PbMg11Te12 [P3m1] by ML-r²SCAN => shear modulus μ 13.2 GPa
Pr2WC2 [P4_2/mnm, tetragonal] by ML-r²SCAN => shear modulus μ 74 GPa
Ca4Mn2Sb2Se3 [P-3m1] by ML-r²SCAN => shear modulus μ 30.5 GPa
SrNiPu2N4 [Cmcm, orthorhombic] by ML-r²SCAN => shear modulus μ 69 GPa
Sr4BeAl24Ga4Rh2 [Cmmm, orthorhombic] by ML-r²SCAN => shear modulus μ 49 GPa
ZnBi2Ir2Pt2F24 [P-3m1, trigonal] by ML-r²SCAN+rVV10 => shear modulus μ 21.5 GPa
Ti3Al [Pm-3n, cubic] by ML-r²SCAN => shear modulus μ 65 GPa
Y3Co6Sn12Pd20 [P-6m2, hexagonal] by ML-r²SCAN => shear modulus μ 42.7 GPa
K2HfTe3O12 [R-3m, rhombohedral] by ML-r²SCAN => shear modulus μ 79 GPa
Ti5CuIn4 [P4/mmm, tetragonal] by ML-r²SCAN => shear modulus μ 61 GPa
Ba3Pd4Au [I4/mmm] by ML-r²SCAN => shear modulus μ 18.8 GPa
Pr2MnZrO6 [P2_1/c, monoclinic] by ML-r²SCAN+U => shear modulus μ 65 GPa
BaAuSn3 [I4mm] by ML-r²SCAN => shear modulus μ 21.6 GPa
Ge2TeS [R3m, rhombohedral] by ML-r²SCAN+rVV10 => shear modulus μ 17.8 GPa
MgMnCuSi2 [P2_1/m, monoclinic] by ML-r²SCAN => shear modulus μ 48.6 GPa
NaInWF6 [P-31c, trigonal] by ML-r²SCAN+U => shear modulus μ 7.7 GPa
C16H26Hg2O4P2 [P-1, triclinic] by ML-r²SCAN+rVV10 => shear modulus μ 5.2 GPa
TbBi3O6 [Im-3m, cubic] by ML-r²SCAN => shear modulus μ 37.2 GPa
Fe3Ni3Sb2 [P2_1, monoclinic] by ML-r²SCAN => shear modulus μ 45.9 GPa
Na10SiAt2Br10 [C2/m, monoclinic] by ML-r²SCAN+rVV10 => shear modulus μ 11.2 GPa
Ag6Zn2Si [P4/nbm, tetragonal] by ML-r²SCAN => shear modulus μ 26.3 GPa
SrNZn4 [P6/mmm, hexagonal] by ML-r²SCAN => shear modulus μ 41.6 GPa
Zn2Si5O12 [C2, monoclinic] by ML-PBEsol => shear modulus μ 29.3 GPa
Y10Ge3Te3 [P-62m, hexagonal] by ML-r²SCAN => shear modulus μ 42.6 GPa